Estimates for ideal, clean interfaces

* Pm-3m ErMg(111)/R-3m B6As(01-12) interface: ML-predicted r2SCAN+rVV10 (remark: this method failed a lab check: work of separation) work of separation 3.19 J/m²
* Au(001) on HfGeO4(112) (scheelite structure): ML-predicted r2SCAN+rVV10 (remark: this method failed a lab check: a work of adhesion's change between two substrates) work of separation 1.04 J/m²
* Fd-3m LaRh2(100)/Pm-3m AuZn(111) interface: ML-predicted r2SCAN+rVV10 work of separation 2.98 J/m²
* Imm2 Cu2SnTe3(101)/P4/mmm PdHg(110) interface: ML-predicted r2SCAN+rVV10 work of separation 1.17 J/m²
* F-43m ScPdSb(100)/F-43m BN(111)A interface: ML-predicted r2SCAN+rVV10 work of separation 2.08 J/m²
* Pnma IrGe(001)/P63/mmc NiSb(10-10) interface: ML-predicted r2SCAN+rVV10 work of separation 1.67 J/m²
* P42/nmc ZrO2(001)/F-43m InP(100) interface: ML-predicted r2SCAN+rVV10 work of separation 0.63 J/m²
* R-3c Ga2O3(0001) on Fm-3m PbF2(111): ML-predicted r2SCAN+rVV10 work of separation 1.32 J/m²
* P63/mmc Hf(10-10)/Pbcm TlF(001) interface: ML-predicted r2SCAN+rVV10 (remark: this method failed a lab check: work of separation) work of separation 2.3 J/m²
* Cmcm YSi(010)/P42/mnm Ti2N(111) interface: ML-predicted r2SCAN+rVV10 work of separation 1.97 J/m²
* Fm-3m Pd(110)/Fm-3m K2PtCl6(100) interface: ML-predicted r2SCAN+rVV10 (remark: this method failed a lab check: work of separation) work of separation 0.55 J/m²
* R-3c Al2O3(0001)/P-3m1 Nd2O2S(0001) interface: ML-predicted r2SCAN+rVV10 work of separation 1.9 J/m²
* Fm-3m Al(111) on P63/mmc Nb2AlC(10-10): ML-predicted r2SCAN+rVV10 work of separation 2.2 J/m²
* Pm-3n Nb3Ge(100)/R-3m BaSiF6(10-10) interface: ML-predicted r2SCAN+rVV10 (remark: this method failed a lab check: work of separation) work of separation 0.64 J/m²
* Fm-3m SrS(100)/P6222 CrSi2(10-10) interface: ML-predicted r2SCAN+rVV10 work of separation 1.37 J/m²
* Fm-3m LaS(100)/Immm RbO(001) interface: ML-predicted r2SCAN+rVV10 (remark: this method failed a lab check: work of separation) work of separation 0.21 J/m²